Surrogate-model predictions

## 4H-SiC, arsenic at a carbon site beside silver in place of one carbon atom
surrogate HSE06 results
remark: shallow levels aren't counted
transition level below conduction band (+1/0): 2.05 eV

## germanium, single Ru atom replacing Ge next to an extra Co atom between lattice sites
ML-HSE06 results
remark: shallow levels aren't counted
+2/+1 level below the conduction band minimum: 0.66 eV

## monoclinic HfO2 (space group P21/c), interstitial Li directly beside one Cr atom in an interstitial position
ML-HSE06 results
remark: shallow levels aren't counted
CBM-referenced depth of ε(+3/+2): 3.04 eV

## Hf0.5Zr0.5O2 in hafnia's polar orthorhombic form, with Hf and Zr in alternate (001) planes, 1NN complex of I occupying one O site with Y on the Zr sublattice
ML-predicted HSE06 results
remark: shallow levels aren't counted
charge transition level (+2/0) below the conduction band minimum: 4.32 eV

## diamond, nearest-neighbour configuration of an extra C atom between lattice sites and Te on the C sublattice
estimated HSE06 results
remark: shallow levels aren't counted
transition level below conduction band (0/-1): 0.79 eV

## beta-Si3N4 (space group P63/m), Ga on the N sublattice paired with the Br_N substitutional defect at nearest-neighbour distance
ML-HSE06 results
remark: shallow levels aren't counted
E_C − ε(-1/-2): 1.08 eV

## InGaZnO₄ (space group No. 10), defect pair of interstitial vanadium and a magnesium-on-zinc substitution, an ordered alloy
ML-HSE06 results
remark: shallow levels aren't counted
transition level below conduction band (+3/+2): 1.25 eV

## bixbyite In2O3, complex of an extra, interstitial Cr atom and a H interstitial
ML-HSE06 results
remark: shallow levels aren't counted
distance of the +4/+3 level below the conduction band: 1.67 eV

## 2H-MoS2, O interstitial immediately neighbouring one Cl atom in place of a host S atom
ML-predicted HSE06 results
remark: shallow levels aren't counted
charge transition level (+1/0) below the conduction band minimum: 0.52 eV

## zinc-blende GaAs, interstitial Be in the first coordination shell of one In atom in place of a host Ga atom
estimated HSE06 results
remark: shallow levels aren't counted
E_C − ε(+2/0): 0.33 eV

## θ-Al2O3, nearest-neighbor pair of Y in place of one Al atom and Mg in place of one Al atom
ML-HSE06 results
remark: shallow levels aren't counted
0/-1 level below the conduction band minimum: 5.68 eV

## wurtzite GaN (space group P63mc), complex of a C_N substitution and an extra, interstitial carbon atom
ML-HSE06 results
remark: shallow levels aren't counted
distance of the 0/-1 level below the conduction band: 0.5 eV